Estimated by a model fitted to DFT

formula & space group & case & functional & binding energy when E_F lies at the valence band's top [eV] \\
\hline
3C-SiC & F-43m & Ag_Si-Ti_Si pair & ML-estimated HSE06 & -0.01 \\